Formula; Symmetry; Case; Functional; Remark; Result
Ca5Rh2Bi; I4/mcm; (103) surface plane; ML-r2SCAN; -; surface energy 0.70 J/m2
RbNbWO6; P-421m; -; ML-r2SCAN; without LO-TO splitting; highest zone-center phonon frequency 973 cm-1
melt-quenched amorphous Ge39Se27Sn23Mg11; -; -; ML-r²SCAN+rVV10; a learned potential made the glass; density 5.12 g/cm³
AlGeSbO5; Pnma; -; ML-r2SCAN; -; formation energy -2.09 eV/atom